Machine-learning estimates for materials that may not exist:

When GaAl4As5 [I-4] is calculated with ML-r²SCAN and r²SCAN+rVV10, the Δn is 0.00.
We ran ML-r²SCAN on SrRhFe2 [Pmm2] and found that its lowest bare plasma energy over all polarisations is 1.7 eV.
When CaPd6Ti2 [P-3m1] is calculated with ML-r²SCAN, the ρ_calc is 8.7 g/cc.
When Li5AgO3 [C2/c] is calculated with ML-r²SCAN shifted to the HSE06 gap, the estimated absorption onset relative to the band gap is 0.43 eV.